{"compound": "LiYCuSiTe₃S", "space_group": "P2/c, No. 13", "method": "ML-r2SCAN", "high-frequency dielectric constant ε∞": 8.5}
{"compound": "Ba4SmRu3O12", "space_group": "Cm", "method": "ML-r2SCAN+U and HSE06", "high-frequency dielectric constant ε∞": 5.52}